A fitted model's guesses for known or invented materials (not first-principles results).

Sc3OsO7 [Cmcm] by ML-r²SCAN => average electron effective mass 1.98 m₀
Ca₇GeO₃₂Sr₂₄ [R3m] by ML-r²SCAN => incompressibility 92 GPa
amorphous Zr90Ta6Si4 oxide by ML-r2SCAN+rVV10 (remark: a learned potential made the glass) => tensile modulus 135 GPa
AlP(001) with a ScB₁₂ overlayer by ML-r²SCAN => interfacial energy γ 1.58 J/m^2